Formula & Symmetry & Functional & Absorption cross section per particle volume (C_abs/V) for a small sphere immersed in water, 700 to 1350 nm [μm²/μm³] \\
\hline
monoclinic C₂Ga₅N₃Pt₅Sr₁₀ & #6 & ML-r2SCAN+rVV10 & 8.08 \\
tetragonal CuPt₂ & #123 & ML-DFT-r2SCAN & 2.66 \\
RhMo3 & Cmcm & ML-DFT-r2SCAN & 2.98 \\
rhombohedral Al₂Au₄CaZn & #166 & ML-DFT-r2SCAN & 2.78 \\
rhombohedral Pt₂S₃ & #166 & ML-r2SCAN+rVV10 & 4.52 \\
rhombohedral AuCa₂Ge₃Rh₅Ru & #148 & ML-DFT-r2SCAN & 4.56 \\
tetragonal Ir₅Nb₂Si₂Zn & #127 & ML-DFT-r2SCAN & 4.25 \\
La3MgAlIn4Te2Ir3 & Amm2 & ML-DFT-r2SCAN & 5.46 \\
orthorhombic MoRh₆Ta & #36 & ML-DFT-r2SCAN & 2.72 \\
GaMoRu2 & P4/mmm & ML-DFT-r2SCAN & 3.52 \\
orthorhombic Mo₃Ru & #51 & ML-DFT-r2SCAN & 3.24 \\
orthorhombic AlLa₅Sc₂ & #55 & ML-DFT-r2SCAN & 3.68 \\
hexagonal Al₈GaLa₃Mg₂Sr & #187 & ML-DFT-r2SCAN & 3.92 \\
cubic Fe₈Mn₃Si₅ & #221 & ML-DFT-r2SCAN & 3.50 \\
rhombohedral Hf₅Ir₄MoRhRu₃ & #148 & ML-DFT-r2SCAN & 4.21 \\
tetragonal AgHfTiZr & #99 & ML-DFT-r2SCAN & 3.77 \\